compound; space group; system; method; remark; result
Ba2Sc2O5 (210); No. 62; from the bulk band edges; ML-HSE; -; ionization potential 4.99 eV
aluminum orthoniobate; No. 109; temperature: 300; ML-r²SCAN; -; Tr(κL)/3 of the isotopically pure material at 300 K (BTE, r2SCAN functional) 6.4 W/m·K
Si19Ge6Se26Te49 glass; -; -; ML-r²SCAN+rVV10; a learned potential made the glass; mass density 4.46 g/cc
Ca3Mg3Al2Ga4Cu3; No. 119; -; ML-r²SCAN; -; Drude plasma energy ħΩ_p 5.01 eV
LaGe6Te; R3c; -; ML-r²SCAN; without LO-TO splitting; top zone-centre optical mode 245 cm-1
CuPtPSe2; No. 36; -; ML-r²SCAN+rVV10; without LO-TO splitting; top zone-centre optical mode 405 cm-1
Ba2HfGa2Bi4; No. 12; -; ML-r²SCAN+rVV10; -; estimated energy gap 0.00 eV
56.2Ga2O3-43.8SrO glass (mol%); -; -; ML-r²SCAN; a learned potential made the glass; ΔE_form -2.48 eV/atom
amorphous Si29Sr28Al25Ta18 oxide; -; -; ML-r²SCAN; a learned potential made the glass; ΔE_form -3.13 eV/atom
Li2(NH3)2BiH; No. 1; -; ML-G0W0 with spin-orbit coupling; -; estimated energy gap 2.96 eV
Cu65La35 glass; -; -; ML-r²SCAN; a learned potential made the glass; per-atom formation energy -0.12 eV/atom
Sr6Si2O; P21/c; -; ML-r²SCAN; -; effective mass of holes 2.43 m_e